Machine-learning estimates, not calculations

ML-predicted HSE06 predicts that a nearest-neighbor pair of a Na_i interstitial and substitutional Ta on the Hf sublattice in monoclinic HfO2 (remark: shallow levels aren't counted) has a 0/-1 ionization level above the VBM of 5.62 eV.